SnAsF (C2/m)
functional: ML-r2SCAN+rVV10
predicted electronic band gap: 0.63 eV

Sr(001) deposited on SrO-terminated cubic perovskite-structured SrTiO3(001)
functional: ML-r2SCAN+rVV10
remark: this method failed a lab check
work of separation: 1.06 J/m2

tetragonal Au28InMg4Sc7 (I4/m, no. 87)
functional: ML-r²SCAN
ħω_p (r²SCAN): 3.89 eV

CuPd(110) deposited on Ta-terminated TaN(10−12) (tungsten carbide type)
functional: ML-r2SCAN+rVV10
remark: this method failed a lab check
work of separation: 4.21 J/m2

tetragonal Al4Mg (I4/mmm, no. 139)
functional: ML-r²SCAN
remark: without LO-TO splitting
highest-frequency Γ mode without LO–TO splitting: 349 1/cm

1L-GaS supported on TaSe2
functional: ML-r2SCAN+rVV10
unrelaxed separation energy per unit area: 0.25 J/m2

tetragonal Sc2Te4Y (P4mm, no. 99)
functional: ML-r2SCAN+rVV10
enthalpy of formation: -1.47 eV atom⁻¹

TbSi10Mo24Ir2 (R3)
functional: ML-r²SCAN
Drude plasma frequency: 2.72 eV

P42/mnm MoO2(100) on P-62m SrAs(10-10)
functional: ML-r2SCAN+rVV10 with HSE06 band edges
remark: this method failed a lab check
n-type SBH: 0.23 eV

YPd3/AlSb(001)
functional: ML-r²SCAN
γ_int: 0.03 J/m2

rhombohedral AcGeNi2 (R-3m, no. 166)
functional: ML-r2SCAN+rVV10
predicted electronic band gap: 0.00 eV

tetragonal NaO10Sb3Sr2(001) slab (I-4m2, no. 119)
functional: ML-r²SCAN
VBM depth below vacuum: 5.42 eV

monoclinic GaMo2Te3(010) slab (Pc, no. 7)
functional: ML-r²SCAN
E_ads(O) from r2SCAN: 0.33 eV

AlPd/amorphous Al2O3 interface
functional: ML-r²SCAN
remark: a learned potential made the glass; this method failed a lab check
effective metal work function: 4.18 eV

MnV4GaSbO9 (I41md)
functional: ML-r2SCAN, quasi-harmonic to first order
average linear CTE at 300 K (r2SCAN): 5.7 10⁻⁶/K

amorphous Al51Si49 oxynitride with 20% N
functional: ML-r2SCAN+rVV10
remark: a learned potential made the glass
Young modulus: 135 GPa

Ti3Ir on InGaP2(110)
functional: ML-r2SCAN with HSE06 band edges
remark: this method failed a lab check
n-type SBH: 0.75 eV

HfH (P42/mmc), (101) surface
functional: ML-RPBE
RPBE-calculated adsorption energy E_ads for CO: -2.51 eV

Rb2HfI4Cl2 (I4/mmm)
functional: ML-HSE
predicted electronic band gap: 3.09 eV

Ta2O5-SiO2-Sc2O3 glass (40.4 mol% Ta2O5 and 6.6 mol% Sc2O3, balance SiO2)
functional: ML-HSE
remark: a learned potential made the glass
predicted band gap Eg including band-tail states: 4.93 eV

MnCo3As4O14 (P21/c)
functional: ML-HSE
predicted electronic band gap: 2.87 eV

amorphous Sr48Ge33Al19 oxynitride with 14% N
functional: ML-HSE
remark: a learned potential made the glass
predicted band gap Eg including band-tail states: 3.87 eV

monoclinic AuGaHg2OSe3 (Cc, no. 9), neutral missing gold atom (VAu), Au-rich
functional: ML-r2SCAN+rVV10
formation energy E_f: 0.63 eV

cubic Ni2O7Sb2(211) slab (Fd-3m, no. 227)
functional: ML-r²SCAN
VBM depth below vacuum: 5.89 eV